Surrogate-model predictions for real and hypothetical materials.

ML-r2SCAN+rVV10 run on bilayer of TiVS₄ (remark: this method failed a lab check) finished: ideal work of separation = 0.344 J/m^2
ML-r2SCAN+rVV10 run on bilayer LiAuBr4 (remark: this method failed a lab check) finished: ideal work of separation = 0.226 J/m^2
ML-r2SCAN+rVV10 run on bilayer RbCoSe2 (remark: this method failed a lab check) finished: ideal work of separation = 0.306 J/m^2
ML-r2SCAN+rVV10 run on bilayer of PdS₂ (remark: this method failed a lab check) finished: ideal work of separation = 0.400 J/m^2